Estimates, from a fitted model

For each compound: ML-estimated bandgap [eV]; ML-estimated formation enthalpy [eV/at.]; ML-estimated static relative permittivity
Na2CdGeS4 = 2.93, -1.0, 9.0
SrSnS2 = 1.95, -1.4, 20.2
LiI0.05Br0.95 = 7.00, -1.8, 13.3
CuAsSe6 = 1.42, -0.08, 11.5
K3EuMn5P5 = 0.62, -0.74, 14.1
HgSeBrO = 2.51, -0.53, 11.6
Ba3InP3 = 1.07, -1.1, 18.0
Cd0.99Ni0.01S = 2.47, -0.77, 8.7
Cd3Cr2In4Se12 = 1.29, -0.67, 13.2
Mn0.52Zn0.48SiN2 = 3.77, -1.0, 10.3
Cd3Ge0.06O5Si0.94 = 3.42, -1.9, 10.7
Ga4Se3 = 1.37, -0.59, 18.8
tetragonal CuReSeO (P4/nmm) = 0.89, -0.73, 19.7
hexagonal Ge0.6Si2.4N4 (P63/m) = 4.92, -1.1, 8.4
S3O8 (Amm2) = 5.62, -1.2, 5.2
Eu0.2Ba0.8Mg2Sb2 = 0.79, -0.9, 16.0